Surrogate-model predictions

formula, space group, case, theory, result
bixbyite In₂O₃, Ia3̄, v_O–Cl_O center, surrogate HSE06, binding energy (energy released on pairing) for (Cl_O–v_O)••• formed from Cl_O• + v_O•• -0.49 eV
BN, F-43m, Ge on B's site next to O on N's site, surrogate HSE06, binding energy (energy released on pairing) for (Ge_B–O_N)• formed from Ge_B• + O_N× 1.38 eV
C, Fd-3m, vacancy of C next to interstitial Cu, ML-predicted HSE06, binding energy (energy released on pairing) for (v_C–Cuᵢ)′′ formed from v_C′ + Cuᵢ′ 6.72 eV
beta-Si3N4, P63/m, B on Si's site next to C on Si's site, ML-HSE06, binding energy (energy released on pairing) for (B_Si–C_Si)′′′ formed from B_Si′ + C_Si′′ -0.6 eV
tetragonal HfSiO₄, I4₁/amd, v_Hf–Cu_Si center, ML-estimated HSE06, binding energy (energy released on pairing) for neutral pair from neutral constituents 1.71 eV
rock-salt MgO, -, S_O–N_O center, ML-predicted HSE06, binding energy (energy released on pairing) for neutral pair from neutral constituents 0.31 eV
hexagonal GaN, -, v_Ga–Si_Ga center, ML-predicted HSE06, binding energy (energy released on pairing) for (Si_Ga–v_Ga)′′ formed from Si_Ga• + v_Ga′′′ 1.57 eV
baddeleyite (ZrO₂), -, Ti_Zr–Ti_Zr center, ML-estimated HSE06, binding energy (energy released on pairing) for (Ti_Zr–Ti_Zr)•• formed from Ti_Zr• + Ti_Zr• 0.03 eV
Si-I, -, vanadium interstitial defect next to a sodium interstitial defect, ML-estimated HSE06, binding energy (energy released on pairing) for E_F = E_v + E_g/2 -0.06 eV
zinc-blende InP, -, Hᵢ–La_In center, estimated HSE06, binding energy (energy released on pairing) for (La_In–Hᵢ)• formed from La_In× + Hᵢ• 0.27 eV
rhombohedral perovskite LaAlO₃, -, Zn_Al–P_O center, ML-HSE06, binding energy (energy released on pairing) for (P_O–Zn_Al)•• formed from P_O••• + Zn_Al′ 1.23 eV
orthorhombic HfO₂, Pca2₁, Se_O–Lu_Hf center, surrogate HSE06, binding energy (energy released on pairing) for neutral pair from neutral constituents 1.34 eV
ZrSiO4, I41/amd, La on Zr's site next to Sc on Zr's site, ML-estimated HSE06, binding energy (energy released on pairing) for (La_Zr–Sc_Zr)′′ formed from La_Zr′ + Sc_Zr′ -0.24 eV
zinc-blende GaP, F-43m, Se on P's site next to interstitial Be, ML-estimated HSE06, binding energy (energy released on pairing) for (Se_P–Beᵢ)••• formed from Se_P• + Beᵢ•• -1.03 eV
alpha-SnO, P4/nmm, Hᵢ–Sr_Sn center, estimated HSE06, binding energy (energy released on pairing) for (Sr_Sn–Hᵢ)• formed from Sr_Sn× + Hᵢ• 0.21 eV
sapphire (Al₂O₃), -, Na_Al–Ag_Al center, surrogate HSE06, "binding energy (energy released on pairing) for n-type limit, E_F = E_c -1.42 eV"